Task: estimate the ML-r²SCAN+rVV10 with HSE06 band edges result for hexagonal AcCl<sub>3</sub>(10-10) covered by bixbyite Dy<sub>2</sub>O<sub>3</sub>(110) (remark: 4f levels left out).
Answer: valence offset (film less substrate) 1.1 eV

Q: What does ML-r2SCAN give for BaAl2Ga5Pd [P4/mmm]?
A: The predicted band gap is 0.0 eV.

Q: What does ML-r²SCAN+rVV10 give for Br1 Na3 O1 S2 Sb2 [P2<sub>1</sub>, #4]?
A: The predicted band gap is 1.4 eV.

Q: What does ML-r2SCAN give for Al9 Cu2 Sr3 [Immm, #71]?
A: The plasma frequency is 3.7 eV.